Estimates for ideal, clean interfaces

| Formula | Functional | Remark | Work of separation [J/m²] |
|---|---|---|---|
| Hf-terminated HfB2(0001) with a Bi(0001) overlayer | ML-predicted r²SCAN+rVV10 | this method has passed no lab check, and failed one on pairs that react | 1.68 |
| Cmcm TiSi2(021) on P4/mmm MnIr(110) | ML-predicted r²SCAN+rVV10 | - | 4.16 |
| Al(111) on HfN(001) (rock salt structure) | ML-predicted r²SCAN+rVV10 | this method has passed no lab check, and failed one on pairs that react | 2.06 |
| CuInSe2(101) on an InGaAs2(100) [zincblende (110)] substrate | ML-predicted r²SCAN+rVV10 | - | 0.67 |
| tetragonal zirconia-type ZrO2(101) with a Sr(001) overlayer | ML-predicted r²SCAN+rVV10 | this method failed a lab check: a work of adhesion's change between two substrates | 0.84 |
| ZrTe(10-10) on a BaSb2O6(10-12) substrate | ML-predicted r²SCAN+rVV10 | this method failed a lab check: work of separation | 0.68 |
| P63mc MoN(10-10) on P4/nmm ZrSiSe(001) | ML-predicted r²SCAN+rVV10 | - | 0.66 |
| TmNiSb(110) on a RbLaO2(10-14) substrate | ML-predicted r²SCAN+rVV10 | - | 0.96 |
| Pm-3n Nb3Pt(111) on Pmn21 TaIrTe4(001) | ML-predicted r²SCAN+rVV10 | - | 2.15 |
| cubic C(100) on a Ba2OTe(001) substrate | ML-predicted r²SCAN+rVV10 | - | 0.57 |
| Y2C(0001) on a TaB2(10-11) substrate | ML-predicted r²SCAN+rVV10 | - | 2.79 |
| Tc(10-10) on a BAsO4(100) substrate | ML-predicted r²SCAN+rVV10 | this method failed a lab check: work of separation | 2.2 |
| Co2MnGe(110) on a Sr2Ta2O7(010) substrate | ML-predicted r²SCAN+rVV10 | this method failed a lab check: work of separation | 1.14 |
| WC-terminated W2C(110) with a Ba(110) overlayer | ML-predicted r²SCAN+rVV10 | this method has passed no lab check, and failed one on pairs that react | 2.2 |
| Fm-3m Pt(100) on I4/mmm VNi3(001) | ML-predicted r²SCAN+rVV10 | - | 5.88 |
| HfTe5(010) on a SrF2(111) substrate | ML-predicted r²SCAN+rVV10 | this method failed a lab check: work of separation | 0.19 |
| MgO2H2(0001) on an AgScO2(0001) substrate | ML-predicted r²SCAN+rVV10 | - | 0.76 |
| Pm-3m YPt3(111) on Im-3m V(110) | ML-predicted r²SCAN+rVV10 | - | 4.78 |
| Fm-3m Pd(110) on Pm-3m CsAu(110) | ML-predicted r²SCAN+rVV10 | this method failed a lab check: work of separation | 1.56 |
| In(101) on a Co2B(101) substrate | ML-predicted r²SCAN+rVV10 | - | 2.44 |
| Ibam Ti6Ge5(010) on Pna21 ZnSiN2(010) | ML-predicted r²SCAN+rVV10 | this method failed a lab check: work of separation | 2.48 |
| R-3m Y2C(0001) on Pm-3m YAg(110) | ML-predicted r²SCAN+rVV10 | - | 1.84 |
| Bi12GeO20(100) on a K2SnCl6(100) substrate | ML-predicted r²SCAN+rVV10 | - | 0.32 |
| Fm-3m Pt(111) on Pbcn MgNb2O6(100) | ML-predicted r²SCAN+rVV10 | this method failed a lab check: work of separation | 1.06 |